The following values are all machine-learning estimates of the named functional's results, rather than calculations or measurements. Some random noise has been added.

At the estimated HSE level, the binding energy (cost of moving the two defects far apart, all species neutral) for the nearest-neighbour pair of the V_Se defect and the gold-on-W substitution in single-layer WSe$_2$ is 1.8 eV.
Density functional theory with estimated HSE puts the pair binding energy for neutral defects (energy released on pairing) for interstitial O next to interstitial W in cubic BAs (F-43m) at 0.76 eV.
In the case of a pair made of substitutional S on the Se site and substitutional Cl on the Se site (SSe–ClSe) in cubic zinc monoselenide, the complex binding energy for neutral pair from neutral constituents (energy released on pairing) from estimated HSE is 1.0 eV.
The table lists the estimated HSE pairing energy (neutral pair from neutral constituents, positive if bound) for the (Cd_Hf–Ru_Hf) defect complex in m-hafnium(IV) oxide as about 0.94 eV.
We consider a pair made of sodium in an interstitial position and a vacancy on the aluminum sublattice in alpha-Al2O3, for which the estimated HSE binding energy (positive if they attract) (between neutral defects) is about 9.2 eV.
With estimated HSE, the binding energy (neutral pair from neutral constituents, energy released on pairing) for Bi on Al's site next to interstitial Ti in wurtzite AlN (P63mc) is 1.07 eV.
If estimated HSE is used for the nearest-neighbour pair of one selenium atom in place of a host S atom and one gold atom adsorbed on the sheet in single-layer MoS$_2$ (remark: all defects neutral), the resulting defect-defect binding energy is 0.64 eV.
Based on estimated HSE, the binding energy (positive means attraction) for neutral pair from neutral constituents for a vacancy on the oxygen sublattice adjacent to a rhenium dopant on an indium site in cubic indium(III) oxide is estimated at about -0.6 eV.
At the estimated HSE level, the complex binding energy for neutral defects (energy released on pairing) for the fluorine–cobalt complex (F_i–Co_Si) in sinoite (Si2N2O) is about 2.5 eV.
Using estimated HSE, we find that the binding energy of the complex (neutral pair from neutral constituents, positive if bound) for a Mo–N defect pair (Moᵢ–N(O)) in A-La₂O₃ is 3.67 eV.
